ML-GGA-PBEsol predicts that Au4 Cu2 La3 (Cmm2) has a shear modulus of 19.4 GPa. ML-r2SCAN meta-GGA predicts that a neutral Y vacancy in YAgSi (P-62m) (Y-rich) has a formation energy of 4.07 eV. ML-r2SCAN meta-GGA predicts that Fe13 Ge3 (Pm-3m) has a mean linear thermal expansion at 300 K of 13.8 ppm/K. ML-r2SCAN+rVV10 gives tetragonal InBi(102) covered by monoclinic Ir4Si5(001) (remark: this method failed a lab check) a work of separation of 1.60 J/m².